# Output of a DFT surrogate

crystal	symmetry	system	functional	remark	result
aluminate sodalite Al$_6$Cd$_4$O$_{12}$Te	-	-	ML-r2SCAN+SOC	-	r2SCAN gap with SOC 3.02 eV
CsWO(P2O7)	P21/c	at 300 K	ML-r2SCAN+U	-	κ$_{lat}$ (c axis) 0.73 W m-1 K-1
GeK$_2$Ni$_5$Pt$_7$Ti$_2$	P3m1	-	ML-r2SCAN	-	R at λ = 450 nm 53.6 %
As$_6$Co$_2$Ni$_3$O$_{24}$Sb	R3	-	ML-r2SCAN+U	-	estimated fundamental gap including spin–orbit effects 0.17 eV
TiH$_2$ (101)/SrO (100) Schottky contact	-	-	ML-r2SCAN+rVV10 with HSE06 band edges	this method failed a lab check	hole injection barrier 3.58 eV
Pr$_{12}$H$_{29}$C$_{18}$N$_5$O$_6$	P2/c	-	ML-r2SCAN+rVV10 shifted to the HSE06 gap	-	optical absorption edge at 10 μm⁻¹ (direct transitions only) 3.56 eV
sodium silver arsenide Na$_2$AgAs	Pnma	-	ML-r2SCAN+rVV10	-	Poisson's coefficient ν 0.274
intermetallic La$_2$YGa$_3$Ru$_3$	P4mm	-	ML-r2SCAN	-	D$_{calc}$ 7.81 g/cm³
lanthanum tantalum oxide LaTa$_3$O$_6$	P6$_3$22	-	ML-r2SCAN	-	pressure coefficient of the band gap dE_g/dP 15 meV/GPa
hafnium iridium ruthenium boride Hf$_2$IrRu$_5$B$_2$	Amm2	-	ML-r2SCAN	-	free-carrier plasma energy without interband screening 3.58 eV
CsNi2P2	C2/m	-	ML-r2SCAN	-	largest sphere-integrated spin magnetisation 0.28 μ_B
film of Ir (001) on B-type pentoxide-type Nb$_2$O$_5$ (110)	-	-	ML-r2SCAN+rVV10	this method failed a lab check	contact angle 128 degrees
barium strontium bismuth fluoride Ba$_5$Sr$_{10}$Bi$_9$F$_3$	R3	-	ML-r2SCAN+rVV10	-	vibrational contribution to the free energy at 600 K -251 meV atom⁻¹
scandium indium antimonide Sc$_3$InSb$_4$	P2/c	-	ML-r2SCAN	-	magnetization M 0.000 Bohr magnetons per atom
strontium gallium tin oxide Sr$_2$GaSnO$_6$	Fm$\bar{3}$m	-	ML-r2SCAN	-	reflectance R(λ$_{dip}$) 1.0 %
cesium bismuth copper fluoride Cs$_2$BiCu$_3$F$_{11}$	Cm	-	ML-r2SCAN+U	-	magnetization M 0.001 Bohr magnetons per atom
intermetallic LaZn$_3$	P6$_3$/mmc	(0001) surface	ML-r2SCAN	-	directionally averaged tensile surface stress 0.92 N/m
B$_4$H$_{16}$KSc	Ccc2	-	ML-r2SCAN shifted to the HSE06 gap	-	Δn (long-wavelength limit) 0.0111
C$_{14}$H$_{18}$AuMo$_4$N$_{10}$O$_{13}$	P$\bar{1}$	-	ML-r2SCAN+rVV10 shifted to the HSE06 gap	-	estimated offset of the absorption onset above the band gap 0.116 eV
scandium manganese gallium sulfide Sc$_3$MnGaS$_7$	P6$_3$	-	ML-r2SCAN and HSE06	-	ionic dielectric constant 10.5
Sr2MoO5	C2	-	ML-r2SCAN	-	E$_b$ (hole polaron) 325 meV
TcScVO2	I4mm	-	ML-r2SCAN	-	CIE L* 73.3
Al$_2$Li$_4$O$_{10}$PaTa	P2$_1$	-	ML-r2SCAN	-	magnetization M 0.000 Bohr magnetons per atom
VFe3	P63/mmc	neutral Fe vacancy	ML-r2SCAN	-	M$_{tot}$(with vacancy) − M$_{tot}$(pristine) -2.298 μ_B